Properties predicted by machine learning for known or invented materials.

ML-DD-r2SCANH with spin-orbit coupling predicts that Al1 Cl64 Ga7 Ta8 [Pna2₁] has an estimated band gap of 5.67 eV. ML-DD-RSH-CAM predicts that a bismuth-on-barium antisite in Ba2 Bi2 Se5 [P-3m1] (remark: further charges may be stable) has an E(+/0) - E_VBM of 1.37 eV. ML-r²SCAN gives the HfO₂/crystalline Zr₃Mo interface, with 2 interfacial O atoms per nm² (remark: a learned potential made the glass; this method failed a lab check) an effective work function (EWF) of 3.56 eV. ML-r²SCAN gives the (023) surface of Y8Sc4V3As4S2 [Cmcm] a specific surface energy of 1.22 J/m^2. ML-r2SCAN+D3 gives gallium-germanium-arsenic-antimony-sulfur glass (7 at.% Ga, 16 at.% Ge, 13 at.% As, 37 at.% Sb and 27 at.% S) (remark: a learned potential made the glass) an E_form of -0.12 eV/atom. ML-r2SCAN+rVV10 gives an Ag1 As3 Bi4 Cd3 Cs2(11-20) slab [R3m] a specific surface energy of 0.46 J/m^2. ML-r²SCAN predicts that Y2Sc4Ge3C3 [R-3] has a Drude plasma frequency of 2.67 eV. ML-r2SCAN+rVV10 predicts that P63/mmc AuSn(10-11) on P4/mmm TiAlN2(001) [rock salt (100)] (remark: this method failed a lab check) has an ideal work of separation (W_sep) of 1.91 J/m^2. ML-r2SCAN with HSE06 band edges gives Dy on 6H-SiC(000-1) (remark: this method failed a lab check; 4f levels left out) a Schottky barrier height for electrons of 2.00 eV. ML-r2SCAN+rVV10 predicts that Na3Nb2Se6 [P-31m] has an estimated band gap of 0.00 eV. ML-r2SCAN+rVV10 gives Hf/W-doped In₂O₃ glass (12 cation % Hf and 10 cation % W) (remark: a learned potential made the glass) an E of 104 GPa. ML-r2SCAN+rVV10 predicts that Sn-Ge-Zn-W-O glass (cation ratio Sn:Ge:Zn:W = 35:31:18:16) (remark: a learned potential made the glass) has an E of 79 GPa. ML-HSE06 + spin-orbit coupling predicts that the AlGaP (50% Al)–GaAsP (68.75% P) heterointerface (substrate: GaAs(001)) (remark: this method failed a lab check) has a band offset CBM(GaAs₀.₃₁₂₅P₀.₆₈₇₅) − CBM(Al₀.₅Ga₀.₅P) of 0.28 eV. ML-r2SCAN+rVV10 predicts that a film of KLaO₂(10-14) (R-3m) on AlGaAs₂(001) (P-4m2) [zincblende (100)] (remark: this method failed a lab check) has an ideal work of separation (W_sep) of 1.07 J/m^2. ML-r2SCAN+rVV10 with HSE06 band edges predicts that MnF₂(100) (P4₂/mnm) on a HfO₂(110) (Fm-3m) substrate has a band offset VBM(MnF₂) − VBM(HfO₂) of 0.94 eV. ML-r2SCAN with hybrid band edges predicts that Ge₀.₇Si₀.₃O₂/monolayer MoTe₂ (remark: a learned potential made the glass; this method failed a lab check) has a band offset CBM(Ge₀.₇Si₀.₃O₂) − CBM(MoTe₂) of 0.70 eV. ML-r²SCAN gives Ba1 O7 Sn1 Te2 [P1] a high-frequency dielectric constant ε_∞ (r2SCAN) of 3.96. ML-HSE06 + spin-orbit coupling predicts that the InAlN (12.5% In)–AlGaN (6.25% Al) heterointerface (substrate: GaN(10−10)) (remark: this method failed a lab check) has a band offset CBM(Al₀.₀₆₂₅Ga₀.₉₃₇₅N) − CBM(In₀.₁₂₅Al₀.₈₇₅N) of -0.45 eV. ML-r2SCAN+U gives Ac1 Cr1 Mn1 O4 [Pnma] (at 300 K) a monoisotopic lattice thermal conductivity of 4.7 W/m·K. ML-r2SCAN+rVV10 with HSE06 band edges gives SrSnO₃(001) (Pnma) on a CdS(10-10) (P6₃mc) substrate a band offset VBM(SrSnO₃) − VBM(CdS) of -1.39 eV. ML-r²SCAN predicts that a C4 Cu1 Zr6(0 1 3) slab [Cmcm] has a work function of 3.52 eV. ML-r²SCAN predicts that Rb4Mg3F10 [Cmce] has a static k value of 6.7. ML-r²SCAN predicts that Ho12ScCd3BiS24 [P21] has an average linear thermal expansion coefficient at 300 K of 9.2 ppm/°C. ML-r²SCAN gives the (100) surface of HgAuSF [P21/m] an E_vac − E_VBM of 5.92 eV.